Estimates from a network trained on simulations for known or invented materials (not first-principles results):

We ran an ML model of a dielectric-dependent hybrid + spin-orbit coupling on the β-(AlxGa1−x)2O3 (x = 0.125)/β-Al0.75In0.5Ga0.75O3 heterojunction, coherently strained to (001)-oriented β-Al0.75Ga1.25O3 (remark: this method failed a lab check) and found that its barrier height for holes going from β-Al0.25Ga1.75O3 to β-Al0.75In0.5Ga0.75O3 is -0.20 eV.

We ran an ML model of a dielectric-dependent hybrid + spin-orbit coupling on the SrxPb1−xSnO3 (x = 0.5)/YInO3 heterojunction, coherently strained to (001)-oriented SrZrO3 (remark: this method failed a lab check) and found that its barrier height for holes going from Sr0.5Pb0.5SnO3 to YInO3 is 0.30 eV.